Estimates from a network trained on simulations for known or invented materials.

With ML-HSE06, we obtain for Cs2Sc2Bi2S (I4/mmm) a predicted band-gap energy of 0.00 eV. Calculations on SrMgSnO4 (Pmc2_1) with ML-HSE06 yield a predicted band-gap energy of 4.31 eV.